Crystal & Functional & ρ [g/cm³] \\
\hline
amorphous (SiO$_2$)$_{0.779}$(La$_2$O$_3$)$_{0.163}$(MgO)$_{0.058}$ & an ML model of a learned potential & 3.52 \\
amorphous Si43Al33Ta24 oxynitride with 14% N & an ML model of a learned potential & 3.91 \\
amorphous (SiO$_2$)$_{0.679}$(Ta$_2$O$_5$)$_{0.145}$(Al$_2$O$_3$)$_{0.113}$(SrO)$_{0.063}$ & an ML model of a learned potential & 3.55 \\
amorphous Si$_{0.58}$Y$_{0.24}$Sc$_{0.18}$O$_{1.09}$N$_{0.467}$ & an ML model of a learned potential & 3.54 \\
amorphous Si$_{48}$Te$_{46}$S$_6$ & an ML model of a learned potential & 3.87 \\
amorphous Si24Te61S15 & an ML model of a learned potential & 4.12 \\
amorphous (La$_2$O$_3$)$_{0.509}$(Al$_2$O$_3$)$_{0.343}$(SiO$_2$)$_{0.148}$ & an ML model of a learned potential & 4.93 \\
amorphous Si$_7$As$_{37}$S$_{56}$ & an ML model of a learned potential & 2.79 \\